1. LiPF6 (Fm-3m), (100)-oriented surface: ML-r2SCAN valence band maximum below the vacuum level 9.93 eV
2. interface of PbHf0.75Ti0.25O3 with Ba0.5Sr0.5TiO3 on a (001) PrScO3 substrate: an ML model of a dielectric-dependent hybrid + spin-orbit coupling (remark: this method failed a lab check) conduction band offset of the second layer with respect to the first layer -0.60 eV
3. Rb2TeBr6 (Fm-3m), (110)-oriented surface, from the bulk band edges: ML-HSE06 valence band maximum below the vacuum level 6.76 eV
4. amorphous SiO2/HfO2 with an oxide layer of 75% Tb and 25% Nb: ML-r2SCAN (remark: a learned potential made the glass; this method failed a lab check; the HfO2 is largely crystalline) ΔVth -0.285 V
5. Mg7O6(OH)F (P-3m1), (10-11)-oriented surface, from the bulk band edges: ML-HSE06 valence band maximum below the vacuum level 6.28 eV
6. CuBiAu2S (I4mm): ML-r2SCAN formation energy -0.04 eV/atom
7. YB12/Si (110) interface, with Cl segregation: ML-r2SCAN with HSE06 band edges (remark: this method failed a lab check) Schottky barrier Φn 0.38 eV
8. AgMgCrF6 (P-31c), 300 K: ML-r2SCAN+U kL (no isotope scattering) 2.04 W/mK
9. Sc2MgPtO6 (R-3), 300 K: ML-r2SCAN kL (no isotope scattering) 12.6 W/mK
10. ScInHfS5 (Cm), temperature: 300: ML-r2SCAN+rVV10 directionally averaged lattice thermal conductivity κl at room temperature for a monoisotopic composition (Peierls–Boltzmann equation, r2SCAN) 4.2 W/mK
11. Al4C3 (0001)/PbSe (110): ML-r2SCAN+rVV10 with HSE06 band edges valence band offset of the film with respect to the substrate -0.05 eV
12. interface of β-AlGaO3 with β-AlIn0.25Ga0.75O3 on a (−201) β-Al1.5Ga0.5O3 substrate: an ML model of a dielectric-dependent hybrid + spin-orbit coupling (remark: this method failed a lab check) conduction band offset of the second layer with respect to the first layer -0.32 eV
13. KGa2RuO6 (Cmcm), (100)-oriented surface: ML-r2SCAN surface energy σ 0.60 J m-2
14. Cs3Bi7O9Te3 (P63cm): ML-GW (G₀W₀@HSE06) predicted E_gap 2.71 eV
15. LaPd2Zn5 (P4/mmm): ML-r2SCAN formation energy -0.43 eV/atom
16. Ti15Mn12Fe2Ni (P4/mmm): ML-r2SCAN formation energy -0.16 eV/atom
17. Gd3AlO6 (Cmc21), (010)-oriented surface, from the bulk band edges: ML-r2SCAN valence band maximum below the vacuum level 6.48 eV
18. La–Al–O glass (21.6 at.% La, 18.4 at.% Al and 60 at.% O): ML-r2SCAN with HSE06's shift (remark: a learned potential made the glass; this method failed a lab check) predicted Eg (Tauc) 5.56 eV
19. crystalline Ag3Mo in contact with amorphous ZrO2, with 4.5 interfacial O atoms per nm²: ML-r2SCAN (remark: a learned potential made the glass; this method failed a lab check) effective workfunction Φ_eff 4.88 eV
20. ordered KPt3Se1.8S1.2 (Pm): ML-r2SCAN+rVV10 formation energy -0.61 eV/atom
21. SiTiSnO6 (Pna21): ML-r2SCAN predicted E_gap 3.03 eV
22. CdBeSe2 (Pmc21), Cd vacancy, in the growth that favours it most: ML-r2SCAN with HSE06 band edges (remark: further charges may be stable) ΔHf (EF = E_VBM + Eg/2) 0.65 eV
23. VCrPtO9 (Pca21): ML-r2SCAN+rVV10 predicted E_gap 0.53 eV
24. Na3Cr2TiO6 (C2/m): ML-HSE06 predicted E_gap 2.36 eV